1. interface of CaxPb1−xHfO3 (x = 0.5) with SrxPb1−xHfO3 (x = 0.5) (substrate: SrTiO3(001)): an ML model of a dielectric-dependent hybrid + SOC (remark: this method failed a lab check) valence band step from Sr0.5Pb0.5HfO3 to Ca0.5Pb0.5HfO3 0.30 eV
2. Sc2(CN2)3 in P63/mcm, no. 193, native Sc interstitial, in the growth that favours it most: ML-r2SCAN with HSE06 band edges (remark: further charges may be stable) formation energy for EF in the middle of the band gap 2.37 eV